Estimated by a model fitted to DFT

[estimated r2SCAN+rVV10] cubic Rb2Se (110) covered by matlockite-type CaHBr (001): work of separation = 0.18 J/m²
[estimated r2SCAN+rVV10] tetragonal ThOS (001) covered by trigonal NiTe2 (0001) (remark: this method failed a lab check: work of separation): work of separation = 0.35 J/m²
[estimated r2SCAN+rVV10] ZnO (10−10) (wurtzite structure) with a Pb (001) overlayer (remark: this method failed a lab check: a work of adhesion's change between two substrates): work of separation = 0.74 J/m²
[estimated r2SCAN+rVV10] Pnma Nb2C(011) on Pm-3m Ti3AlC(110): work of separation = 3.71 J/m²
[estimated r2SCAN+rVV10] hexagonal Ti2AlC (0001) covered by full-Heusler Co2MnSn (111): work of separation = 4.99 J/m²
[estimated r2SCAN+rVV10] 3C-Ag (100) covered by tetragonal NbAs (103): work of separation = 1.74 J/m²
[estimated r2SCAN+rVV10] P213 ZrOS(110) on F-43m BeS(110): work of separation = 0.88 J/m²
[estimated r2SCAN+rVV10] orthorhombic ZrPtGe (001) covered by tetragonal Sn (101): work of separation = 2.29 J/m²
[estimated r2SCAN+rVV10] W2B (101) (CuAl2 structure) with a Cr (110) overlayer (remark: this method has passed no lab check, and failed one on pairs that react): work of separation = 4.59 J/m²
[estimated r2SCAN+rVV10] rock-salt ThGe (100) covered by hexagonal Hf (10-10): work of separation = 2.67 J/m²
[estimated r2SCAN+rVV10] Al(001) on Si-ended La2SiO5(010) (X1 oxyorthosilicate structure) (remark: this method failed a lab check: a work of adhesion's change between two substrates): work of separation = 0.95 J/m²
[estimated r2SCAN+rVV10] P63/mmc La(0001) on Pmc21 InGaN2(110) [wurtzite (10-10)] (remark: this method failed a lab check: work of separation): work of separation = 2.76 J/m²
[estimated r2SCAN+rVV10] orthorhombic K2PtS2 (001) covered by tetragonal WB (001) (remark: this method failed a lab check: work of separation): work of separation = 0.47 J/m²
[estimated r2SCAN+rVV10] hexagonal TaB2 (0001) covered by face-centered cubic Pt (100): work of separation = 6.71 J/m²
[estimated r2SCAN+rVV10] LaScO3 (010) (orthorhombic perovskite structure) with a Ce (001) overlayer (remark: this method failed a lab check: a work of adhesion's change between two substrates): work of separation = 2.23 J/m²
[estimated r2SCAN+rVV10] trigonal CdAs2O6 (10-10) covered by cubic Li2S (111): work of separation = 1.02 J/m²